Estimated by a model fitted to DFT

## c-Si, Mg_Si-Cu_i complex
ML-estimated HSE06 results
remark: shallow levels aren't counted
transition level above valence band (0/-1): 0.42 eV

## wurtzite GaN, Be_i-Na_i pair
ML-HSE06 results
binding energy, neutral complex from neutral partners: -0.13 eV